ML-r²SCAN+rVV10 with HSE06 band edges predicts that mercury replacing magnesium (Hg$_\text{Mg}$) in ordered Mg$_{0.5}$Zn$_{0.5}$Se in Cm (remark: further charges may be stable) has a transition level ε(−/0) measured from the VBM of 3.0 eV.
ML-r²SCAN+rVV10 with HSE06 band edges gives fluorine replacing tellurium (F$_\text{Te}$) in VCu$_{3}$Te$_{4}$ in P$\bar{4}$3m (remark: further charges may be stable) a transition level ε(−/0) measured from the VBM of 0.8 eV.
ML-HSE06 predicts that a vacant selenium site (Va$_\text{Se}$) in chalcopyrite GaLiSe$_{2}$ (remark: further charges may be stable) has a transition level ε(−/0) measured from the VBM of 2.6 eV.
ML-r²SCAN+rVV10 with HSE06 band edges gives a sulfur antisite on the hydrogen site (S$_\text{H}$) in C$_{7}$H$_{8}$S in P2$_{1}$/c (remark: further charges may be stable) a transition level ε(−/0) measured from the VBM of 2.8 eV.
ML-HSE06 gives a vacant silver site (Va$_\text{Ag}$) in PtAgSbS$_{3}$ in P2$_{1}$2$_{1}$2$_{1}$ (remark: further charges may be stable) a transition level ε(−/0) measured from the VBM of 0.0 eV.
ML-r²SCAN+rVV10 with HSE06 band edges predicts that fluorine replacing selenium (F$_\text{Se}$) in RbBSe$_{3}$ in P2$_{1}$/c (remark: further charges may be stable) has a transition level ε(−/0) measured from the VBM of 1.0 eV.
ML-r²SCAN with HSE06 band edges predicts that O vacancy in LaNb2O4 in Pbcm (remark: further charges may be stable) has a transition level ε(−/0) measured from the VBM of 1.0 eV.
ML-HSE06 gives magnesium replacing indium (Mg$_\text{In}$) in In$_{2}$Ag$_{2}$TeSe$_{3}$ in C2 (remark: further charges may be stable) a transition level ε(−/0) measured from the VBM of 0.0 eV.
ML-r²SCAN+rVV10 with HSE06 band edges gives nitrogen replacing oxygen (N$_\text{O}$) in C$_{16}$H$_{6}$O$_{8}$Pd$_{2}$ in C2/m (remark: further charges may be stable) a transition level ε(−/0) measured from the VBM of 1.7 eV.
ML-HSE06 predicts that carbon replacing nitrogen (C$_\text{N}$) in AuZnON in Pca2$_{1}$ (remark: further charges may be stable) has a transition level ε(−/0) measured from the VBM of 1.1 eV.
ML-HSE06 gives cobalt replacing zinc (Co$_\text{Zn}$) in GaZnAsS in R3m (remark: further charges may be stable) a transition level ε(−/0) measured from the VBM of 1.3 eV.
ML-PBE0 predicts that a vacant oxygen site (Va$_\text{O}$) in Ge$_{2}$N$_{2}$O in Cmc2$_{1}$ (remark: further charges may be stable) has a transition level ε(−/0) measured from the VBM of 4.8 eV.